{"formula": "amorphous La58W42 oxide", "xc": "ML-r²SCAN+rVV10", "remark": "a learned potential made the glass", "E [GPa]": 58}
{"formula": "amorphous Si-C-N (13 at.% C and 8 at.% N, balance Si, 2.227 g/cm3)", "xc": "ML-r²SCAN+rVV10", "remark": "a learned potential made the glass", "E [GPa]": 119}
{"formula": "amorphous Hf0.5Te0.27Ca0.23O1.77", "xc": "ML-r²SCAN+rVV10", "remark": "a learned potential made the glass", "E [GPa]": 86}
{"formula": "amorphous Si41Ga31Al28 oxide", "xc": "ML-r²SCAN+rVV10", "remark": "a learned potential made the glass", "E [GPa]": 86}
{"formula": "amorphous Zn0.59Mg0.28La0.13O1.06", "xc": "ML-r²SCAN+rVV10", "remark": "a learned potential made the glass", "E [GPa]": 92}
{"formula": "amorphous Mg0.35Al0.34B0.31O1.32", "xc": "ML-r²SCAN+rVV10", "remark": "a learned potential made the glass", "E [GPa]": 103}
{"formula": "amorphous aluminum silicon oxynitride (Si/(Al+Si) = 0.22, N/(N+O) = 0.29)", "xc": "ML-r²SCAN+rVV10", "remark": "a learned potential made the glass", "E [GPa]": 173}
{"formula": "amorphous Sn0.43Si0.39Zr0.18O2", "xc": "ML-r²SCAN+rVV10", "remark": "a learned potential made the glass", "E [GPa]": 93}
{"formula": "amorphous Zn0.13Sb0.07Te0.16S0.64", "xc": "ML-r²SCAN+rVV10", "remark": "a learned potential made the glass", "E [GPa]": 20.6}
{"formula": "amorphous Zn61Mg14In14W11 oxide", "xc": "ML-r²SCAN+rVV10", "remark": "a learned potential made the glass", "E [GPa]": 93}
{"formula": "amorphous Ti0.83Ni0.03Si0.14", "xc": "ML-r²SCAN", "remark": "a learned potential made the glass; the modulus is about 15% above a fully relaxed glass's", "E [GPa]": 114}
{"formula": "amorphous Al0.39Ga0.32In0.15Sn0.14O1.57", "xc": "ML-r²SCAN+rVV10", "remark": "a learned potential made the glass", "E [GPa]": 131}